Approximate values: calculated results with some random noise added.

Approximate r2SCAN with hybrid band edges predicts the valence-band offset (WSe2 minus TaYO4) for the TaYO4/single-layer WSe2 insulator-semiconductor interface (remark: a learned potential made the glass; this method failed its lab check) to be 3.12 eV.
With exchange and correlation described by approximate HSE06 hybrid DFT, the energy to transfer the dopant from the In0.5Al0.5As interior to the interface for the Zn-for-Al or Zn-for-In substitution at the heterointerface of In0.5Al0.5As on (001)-oriented InP (1.43×10¹⁴ cm⁻²) is -0.06 eV.
With approximate HSE06 hybrid DFT, the binding energy Eb (neutral pair from neutral constituents, positive = bound) for C on Ga's site next to Fe on Ga's site in wurtzite GaN (P63mc) is about 1.0 eV.
The binding energy Eb (neutral pair from neutral constituents, positive = bound) obtained with approximate HSE06 hybrid DFT for an O interstitial defect adjacent to an O interstitial defect in Ge is about 0.48 eV.
In this work, the segregation energy relative to the bulk for Ga-doped a-Ti0.50(Si,Ge)0.50/Si0.5Ge0.5 contact sample 3 (dopant on Si site 1, plane 3, coordination: 2 Ge + 2 Si) at the approximate r2SCAN (VASP, relaxed) level is -0.32 eV.
Approximate HSE06 hybrid DFT predicts the energy to transfer the dopant from the InP interior to the interface for In0.5Ga0.5As on InP(001) with Cu incorporated interstitially at the interface (1.43×10¹⁴ cm⁻²) to be 0.03 eV.
Approximate r2SCAN meta-GGA predicts the lowest energy found at a separation of 3.73 Å relative to the nearest-neighbor pair (charge state 0) for an O monovacancy adjacent to a Ca-for-Hf substitution in m-HfO2 to be 1.3 eV.
Note on the Fe-for-Al or Fe-for-Ga substitution at the heterointerface of AlAs on (001)-oriented GaAs (1.56×10¹⁴ cm⁻²): ΔE (substituting for Al in bulk AlAs, relative to the main interface site) with approximate r2SCAN meta-GGA is about 0.07 eV.
Approximate r2SCAN meta-GGA predicts the vacancy formation energy (Evf) for migration of the Mn_{Au}–V_{Au} pair in Au to be 0.37 eV.
The entry for Au_{i} diffusion in β-Ga2O3 (q=+1) records the approximate r2SCAN meta-GGA upper-bound migration barrier for 2D percolation within the (2 0 -1) plane as about 2.39 eV.
In the approximate dielectric-dependent hybrid with spin–orbit coupling description of the β-Al0.5In0.25Ga1.25O3/β-Ga2O3 heterojunction, strained to β-Al0.5Ga1.5O3 (010), the conduction-band offset (β-Ga2O3 minus β-Al0.5In0.25Ga1.25O3) is -0.2 eV.
For a system consisting of cubic CrN(100)/trigonal Te(10-10), the approximate r2SCAN+rVV10 separation work is about 0.53 J m⁻².
We report the approximate r2SCAN meta-GGA Em (3D) for migration of the Be_{Zn}–V_{Zn} pair in ZnSe (q=-2) as 1.39 eV.
When Nb6C5 on GaSb(110) (remark: this method failed its lab check) is treated with approximate r2SCAN with HSE06 band edges, the p-type barrier height is -0.26 eV.
The approximate HSE06 hybrid DFT prediction for the binding energy Eb (neutral pair from neutral constituents, positive = bound) of a Be interstitial defect adjacent to an As-for-N substitution in GaN (remark: the host may rearrange around As_N–Be_i(0)) is 0.33 eV.
Using approximate HSE06 with spin–orbit coupling, we find that the valence-band offset (Ge minus Si0.9375Sn0.0625) for the Ge/Sn0.0625Si0.9375 heterojunction, strained to Si (001) is 0.91 eV.
In the approximate r2SCAN+rVV10 with HSE06 band edges description of monolayer MoTe2 on Os(10-10) (remark: this method failed a lab check: a barrier's change between two contacts, against spectra), the n-type barrier height is 1.1 eV.
Property: binding energy Eb (neutral pair from neutral constituents, positive = bound); system: Cl on C's site next to P on Si's site in 4H-SiC (P63mc); approximate HSE06 hybrid DFT value: 1.84 eV.
